Rough figures, taken from calculations and perturbed at random

approximate HSE06 predicts that Be on C's site next to Mg on C's site in C (Fd-3m) has a (+/0) defect level above the top of the valence band of 0.24 eV.
approximate HSE06 predicts that a C_Al-Ge_Al pair in α-Al2O3 (R-3c) (remark: C_Al–Ge_Al(-4) can rearrange into a lower defect; C_Al–Ge_Al(-4) has rearranged away from the named sites; the host may rearrange around C_Al–Ge_Al(-4); C_Al–Ge_Al(-4) may not be converged; C_Al–Ge_Al(-6) has rearranged away from the named sites; some electrons of C_Al–Ge_Al(-6) may be the host's own; C_Al–Ge_Al(-6) may not be converged) has a (4-/6-) defect level above the top of the valence band of 7.71 eV.
approximate HSE06 gives a Ga_Mg-Sc_Mg pair in rocksalt MgO a (2+/0) defect level above the top of the valence band of 5.12 eV.
approximate HSE06 gives a N_O-F_i pair in monoclinic ZrO2 (P21/c) (remark: N_O–F_i(+3) can rearrange into a lower defect; the host may rearrange around N_O–F_i(+3); N_O–F_i(0) can rearrange into a lower defect; N_O–F_i can rearrange into a lower defect) a (3+/0) defect level above the top of the valence band of 1.94 eV.
approximate HSE06 gives Be on Ga's site next to N on O's site in β-Ga2O3 (C2/m) (remark: Be_Ga–N_O(+2) has rearranged away from the named sites; the host may rearrange around Be_Ga–N_O(+2); the host may rearrange around Be_Ga–N_O(+3)) a (3+/2+) defect level above the top of the valence band of 2.05 eV.
approximate HSE06 gives a Mg_Hf-Si_Hf pair in ferroelectric orthorhombic HfO2 (remark: some electrons of Mg_Hf–Si_Hf(-4) may be the host's own; Mg_Hf–Si_Hf(-4) may not be converged) a (3-/4-) defect level above the top of the valence band of 5.26 eV.
approximate HSE06 gives a B_Ga-V_As pair in zincblende GaAs (remark: B_Ga–v_As can rearrange into a lower defect) a (3+/+) defect level above the top of the valence band of 0.03 eV.
approximate HSE06 predicts that a V_Ge-H_i pair in zincblende SiGe (an ordered alloy) (remark: v_Ge–H_i(-2) can rearrange into a lower defect; v_Ge–H_i(-3) can rearrange into a lower defect; at or just beyond a band edge in HSE06) has a (2-/3-) defect level above the top of the valence band of 0.91 eV.